Surrogate-model predictions

compound & symmetry & system & method & complex binding energy with E_F at the conduction band's bottom [eV] \\
\hline
HfO2 & Pca21 & single Y atom replacing Hf as a nearest neighbour of a vacancy left by a missing Hf atom & ML-HSE06 & -0.44 \\